CoGa2TmLi2F12 [Cmmm] / ML-HSE06 (remark: 4f levels left out) / estimated VBM–CBM gap 3.92 eV
amorphous Si52Mg48 oxynitride with 62% N / ML-r2SCAN with HSE06's shift (remark: a learned potential made the glass; this method failed a lab check) / estimated Tauc optical gap 4.46 eV